Approximate values: calculated results with some random noise added.

Result for B migration by the vacancy mechanism in GaN (P63mc, wurtzite, on Ga's site, paired with a vacancy of Ga, charge -3), approximate HSE06 hybrid DFT level, energy of the highest-lying transition state in which the impurity atom moves: about 2.0 eV.
The energy of the highest-lying transition state in which the impurity atom moves for In migration by the vacancy mechanism in Al2O3 (R-3c, corundum, on Al's site, paired with a vacancy of Al, charge -3), according to approximate HSE06 hybrid DFT, is 2.63 eV.
The value we adopt for the approximate r2SCAN meta-GGA energy of the highest-lying transition state in which the impurity atom moves of vacancy-mediated Pd diffusion on the Cu sublattice in Cu is about 0.2 eV.
For the energy of the highest-lying transition state in which the impurity atom moves of vacancy-mediated N diffusion on the Si sublattice in Si (neutral, unpaired electrons: 1) (remark: The program warned of excitonic_instability at the lowest form or on the highest hop, so an electronic state may not be the lowest), approximate r2SCAN meta-GGA yields 3.09 eV.
